Zr2WSiS8 [P312, #149] / ML-HSE06 / estimated Eg: 0.74 eV